Task: estimate the ML-r²SCAN result for SrSc2MnIn2Ga (#160).
Answer: plasma frequency 2.31 eV